Learned estimates of DFT results for possibly hypothetical materials

ML-r2SCAN meta-GGA predicts that GdGa₈SbS₆ (Cmmm) has a Young's modulus E of 70 GPa. ML-r2SCAN+rVV10 with HSE06 band edges gives a vacant As site (VAs) in Ca₃Ga₂As₄ (Pnnm) (growth conditions giving the lowest defect formation energy) (remark: further charges may be stable) a formation energy at the VBM for charge state -1 of 2.26 eV.